Estimates for ideal, clean interfaces

At the ML-predicted r2SCAN+rVV10 level, C2/c LiTa3O8(110) on R-3m RbErS2(10-14) shows a work of separation W_sep of 0.5 J m-2.
According to ML-predicted r2SCAN+rVV10, trigonal IrGe4(0001) on an orthorhombic IrSi(010) substrate has a work of separation W_sep of 2.94 J m-2.
At the ML-predicted r2SCAN+rVV10 level, P-62m Pd2Ge(11-21) on Ibam SiSe2(100) (remark: this method failed a lab check: work of separation) shows a work of separation W_sep of 0.44 J m-2.
At the ML-predicted r2SCAN+rVV10 level, orthorhombic perovskite SrRuO3(010) on an orthorhombic Cu3Sn(001) substrate shows a work of separation W_sep of 1.7 J m-2.
At the ML-predicted r2SCAN+rVV10 level, orthorhombic Cu2GeTe3(121) on a monoclinic Pt3Si(110) substrate shows a work of separation W_sep of 1.85 J m-2.
According to ML-predicted r2SCAN+rVV10, MoSi2-type TaNi2(001) on a B2 HoMg(100) substrate has a work of separation W_sep of 3.62 J m-2.
According to ML-predicted r2SCAN+rVV10, F-43m ScNiSb(110) on F-43m TaRuSb(110) has a work of separation W_sep of 3.83 J m-2.
At the ML-predicted r2SCAN+rVV10 level, Ga(010) in contact with WO2(100) (tugarinovite type) (remark: this method has passed no lab check, and failed one on pairs that react) shows a work of separation W_sep of 1.48 J m-2.
At the ML-predicted r2SCAN+rVV10 level, P63/mmc NiSb(10-11) on Fm-3m Ba2MgWO6(100) (remark: this method failed a lab check: work of separation) shows a work of separation W_sep of 1.33 J m-2.
According to ML-predicted r2SCAN+rVV10, C2/m CuAl(001) on R-3m CuAlO2(01-12) (remark: this method failed a lab check: work of separation) has a work of separation W_sep of 1.36 J m-2.
At the ML-predicted r2SCAN+rVV10 level, tetragonal SnO(001) on a cubic CuI(100) substrate shows a work of separation W_sep of 0.35 J m-2.
At the ML-predicted r2SCAN+rVV10 level, Na(110) on NbB(010) (CrB structure) (remark: this method has passed no lab check, and failed one on pairs that react) shows a work of separation W_sep of 1.25 J m-2.
According to ML-predicted r2SCAN+rVV10, hexagonal YGa2(10-11) on a cubic Laves phase ScNi2(110) substrate has a work of separation W_sep of 3.17 J m-2.
According to ML-predicted r2SCAN+rVV10, P-3m1 Tm2O2S(01-11) on R-3m B6O(01-12) has a work of separation W_sep of 2.27 J m-2.
According to ML-predicted r2SCAN+rVV10, cubic LaNi2(111) on a tetragonal Ta3B2(110) substrate has a work of separation W_sep of 3.5 J m-2.
According to ML-predicted r2SCAN+rVV10, cubic V3Si(100) on a cubic YN(100) substrate (remark: this method failed a lab check: work of separation) has a work of separation W_sep of 2.41 J m-2.